Surrogate-model predictions for materials that may not exist.

Calculations on a Mn atom occupying an Al lattice site (MnAl) in andalusite (Al2SiO5) with ML-r2SCAN with HSE06 band edges (remark: further charges may be stable) yield a transition level above valence band (0/-1) of 4.63 eV.
Calculations on a dilute Ga solute in tungsten (W) in Im-3m, no. 229 with ML-r²SCAN yield a heat of solution from its element of 0.75 eV.